Compound	Method	Remark	Static relative permittivity εr
amorphous La2O3-HfO2-Al2O3 (molar ratio 28.8:56.1:15.1)	ML-r²SCAN	a learned potential made the glass	20
amorphous Al2O3-Li2O-SrO (molar ratio 51.3:22.6:26.1)	ML-r²SCAN	a learned potential made the glass	9
amorphous Ta2O5-ZrO2-Al2O3 (molar ratio 49.6:42.5:7.9)	ML-r²SCAN	a learned potential made the glass	18
amorphous Ta2O5-doped TeO2 (8.7 mol% Ta2O5)	ML-r²SCAN	a learned potential made the glass	24